Provenance: each value below was estimated by a machine-learned model emulating the named method, and none was calculated or measured. Some random noise has been added.

For the pairwise binding energy of substitutional H directly beside interstitial Ta in Si (Fd-3m) (remark: all defects neutral), surrogate HSE06 yields 2.8 eV.
Q: What is the surrogate r2SCAN+rVV10 work of separation (relaxed, with the impurity staying on whichever surface gives the lower energy) for the Cu(001)/TiO2-ended BaTiO3(001) (cubic perovskite structure) stack with 12.6 atoms/nm² of B between the layers (remark: this method failed a lab check: a work of adhesion's change between two substrates)? A: about 1.6 J/m².
The surrogate HSE06 result for the pair stabilization energy (energy saved by combining two neutral defects into a neutral complex) of bixbyite In2O3 containing C substituting for In and the Cr_In substitutional defect as nearest neighbours is 0.15 eV.
Entry for the NiAl(110)/bixbyite-type Sc2O3(110) stack with a sheet density of 7.3e14 Mg atoms per cm² between the layers (remark: this method failed a lab check: a work of adhesion's change between two substrates): surrogate r2SCAN+rVV10 film-substrate work of separation (including relaxation, with the impurity remaining on the surface where it is more stable) = about 1.73 J/m².
For Pd(001)/tugarinovite-type MoO2(100) with Al impurities at 8.5e14 cm⁻² between film and substrate (remark: not checked against measurements), the relaxed work of separation at the surrogate r2SCAN level of theory is 1.7 J/m2.
Within the surrogate HSE06 approximation, the pair binding energy for a pair of adjacent defects in wurtzite AlN comprising Te on the N sublattice and the Ru_Al substitutional defect (remark: all defects neutral) takes the value 2.32 eV.
The short answer is that the surrogate HSE06 binding energy for rhombohedral LaAlO3 containing substitutional Sn on the La site and a single P atom replacing O as nearest neighbours (remark: all defects neutral) is about 4.6 eV.
We report the surrogate r2SCAN bulk-to-interface transfer energy (dopant energy at the best interface site minus that in the semiconductor) for substitutional Sb on the Si site at the buried interface of amorphous Y0.9Hf0.1O1.55-covered SiGe3(001) (remark: an idealized interface; a learned potential made the glass) as about -0.3 eV.
Applied to an interface holding a sheet density of 5.8e14 O atoms per cm² between Cu(111) and N-ended tungsten carbide-type TaN(10-12) (remark: this method has passed no lab check, and failed one on pairs that react), surrogate r2SCAN+rVV10 gives the work of separation (relaxed separated slabs minus the joined interface, per unit area, with the impurity on its preferred side) as 0.81 J/m².
We report the surrogate r2SCAN energy of segregation (dopant at the optimal interface site minus dopant in the semiconductor) for an interstitial Sc atom sitting between the TiSi2 film and the Ge(001) surface (remark: an idealized interface) as -2.28 eV.
Applied to Ag(001) in contact with TiN(110) (rock salt structure) across an interface containing a sheet density of 1.1e15 H atoms per cm² (remark: this method has passed no lab check, and failed one on pairs that react), surrogate r2SCAN+rVV10 gives the film-substrate work of separation (including relaxation, with the impurity remaining on the surface where it is more stable) as 1.4 J/m².
